Learned estimates of DFT results for known or invented materials:

- V$_{3}$SiGeSe$_{8}$ (P$\bar{1}$): ML-r2SCAN+rVV10 plasma energy 0.6 eV
- R-3c Al2O3(01-12) on P-4m2 InGaAs2(001) [zincblende (100)], fit 2: ML-r2SCAN+rVV10 with HSE06 band edges VBM of Al$_{2}$O$_{3}$ relative to InGaAs$_{2}$ -3.9 eV
- CdCuSbAsF$_{14}$ (Imma): ML-r2SCAN, quasi-harmonic to first order mean linear thermal expansion coefficient at 300 K from r2SCAN 23 10⁻⁶/K
- LiIrAu2 (Fm-3m), (111) surface: ML-RPBE DFT (RPBE) adsorption energy for H* -0.4 eV
- Ba$_{2}$FeF$_{6}$ (P2$_{1}$/c): ML-r2SCAN+U shear modulus of elasticity 17 GPa
- cubic InP(111)A covered by cubic HoNiSb(110), coincidence cell 2: ML-r2SCAN+rVV10 with HSE06 band edges (remark: 4f levels left out) VBM of HoNiSb relative to InP 0.9 eV
- Ca$_{9}$InB$_{2}$As$_{3}$O$_{9}$ (P$\bar{1}$), Ca interstitial migration, ion charge: 1, path: the easiest: ML-HSE06 on a learned potential's paths migration barrier E$_{m}$ 0.5 eV
- PbP$_{2}$O$_{4}$ (P2$_{1}$/c): ML-r2SCAN ε(0) 10
- La$_{2}$SnSb (010) surface (Cmcm): ML-r2SCAN work function 3.8 eV
- CaGe$_{3}$O$_{4}$ (P$\bar{6}$2c): ML-r2SCAN effective mass of a hole (m*$_{h}$) 1.2 m₀
- RaPd$_{2}$Se$_{4}$ (P2$_{1}$/m), N-on-Se substitution (NSe), in the growth regime where the defect forms most readily: ML-r2SCAN with HSE06 band edges (remark: further charges may be stable) midgap formation energy 3.5 eV
- WSn3O8 (Immm), (011) surface: ML-r2SCAN ionization energy 5.3 eV
- AlSnO$_{2}$ (P2$_{1}$2$_{1}$2$_{1}$): ML-r2SCAN bulk elastic modulus 84 GPa
- Ba$_{2}$Sb$_{2}$O$_{2}$Se$_{3}$ (001) surface (C2/m), from the bulk band edges: ML-HSE06 ionization energy 5.1 eV
- W$_{5}$Si$_{3}$/InGaP$_{2}$(110) metal-semiconductor junction: ML-r2SCAN with HSE06 band edges (remark: this method failed a lab check) Schottky barrier Φ$_{n}$ 0.8 eV
- 1L α-In$_{2}$Se$_{3}$ (octahedral In down)/NbSe$_{2}$ interface: ML-r2SCAN+rVV10 with HSE06 band edges (remark: this method failed a lab check) Schottky barrier Φ$_{n}$ 0.3 eV